# Properties predicted by machine learning for materials that may not exist (not simulated directly)

[ML-r2SCAN+rVV10 with HSE06 band edges] monolayer HfS2/Co(10-10) (remark: this method failed a lab check): electron barrier = 0.4 eV
[an ML model of the study of adsorption in HSE06+D4 (starting from r2SCAN's structures)] Mo2O5(10-2) surface [No. 14]: adsorption energy of H2O by HSE06+D4 = -1.0 eV
[ML-r2SCAN+U+rVV10] Cs2Li3FeO4 [No. 72]: bulk modulus = 54 GPa
[ML-r²SCAN] Y3Bi12IrO24 [R-3]: electronic permittivity by r2SCAN = 5.7
[ML-r²SCAN] a-Al2O3 with an Y3W metal gate (remark: a learned potential made the glass): unrelaxed work of separation = 3.6 J/m²
[ML-r2SCAN+rVV10] monolayer arsenene/CoSi2(110): unrelaxed work of separation = 1.3 J/m²
[ML-r2SCAN+rVV10] monolayer ZrS3/TiN(110): unrelaxed work of separation = 2.9 J/m²
[ML-HSE06 + spin-orbit coupling] interface of ZnO with AlxGa1−xN (x = 0.6875) grown on GaN(0001) (remark: this method failed a lab check): electron barrier from the first layer into the second = 1.2 eV
[ML-r²SCAN] Ca13Pt2 [P-1]: plasma frequency = 2.6 eV
[ML-r2SCAN+rVV10 with HSE06 band edges] film of Bi2Sn2O7(110) [Fd-3m] on NaYS2(0001) [R-3m], fit 2: valence offset (film less substrate) = -1.5 eV
[ML-r²SCAN] BaLa3Ag11Ru [P4/mmm]: shear modulus = 22 GPa
[ML-r²SCAN] LiSrPO4 [No. 159]: hole mass = 4 m_e
[ML-r2SCAN with hybrid band edges] a-Zn0.7Y0.3O1.85 in contact with 4H-SiC (remark: a learned potential made the glass; this method failed a lab check): electron barrier = -0.9 eV
[ML-r2SCAN+rVV10, quasi-harmonic to first order] Rb3Sr9Cu3Bi3As5 [No. 166]: mean linear thermal expansion at 300 K by r2SCAN = 16 10⁻⁶/K
[ML-HSE06 + spin-orbit coupling] interface of GaP with CdS1−xSex (x = 0.5) grown on AlSb(001) (remark: this method failed a lab check): hole barrier from the first layer into the second = 1.0 eV
[ML-r2SCAN+U and HSE06] MgZn2HgP4O14 [P21/c]: static dielectric constant = 8
[ML-HSE06 + spin-orbit coupling] interface of In0.625Ga0.375As0.5625P0.4375 with AlAs grown on In0.25Ga0.75As(110) (remark: this method failed a lab check): hole barrier from the first layer into the second = 0.4 eV
[ML-r²SCAN] Ir2InP2 [No. 139]: shear modulus = 47 GPa
[ML-r²SCAN] FrSrCu2O6(001) surface [No. 63]: surface energy = 0.2 J/m²
[ML-r²SCAN] Mg2TiV16Zn6Sn3O16 [No. 71]: shear modulus = 73 GPa
[ML-r²SCAN] BaInC [P63/mmc]: formation energy = -0.2 eV per atom
[ML-HSE06 + spin-orbit coupling] interface of In0.4375Ga0.5625As0.1875P0.8125 with Hg0.125Mg0.875S0.3125Se0.6875 grown on InP(001) (remark: this method failed a lab check): electron barrier from the first layer into the second = 0.2 eV
[ML-r²SCAN] BaCu2S2 [No. 14], neutral missing sulfur atom (v_S), sulfur chemical potential at its upper limit: formation energy = 3.2 eV
[an ML model of a learned potential] amorphous Al62La18Se13Ta7 oxide: density = 4.3 g/cm³